Compound	Symmetry	Method	Estimated band gap [eV]
Ga1 Ge3 Ni4	P-1	ML-rev-vdW-DF2	0.00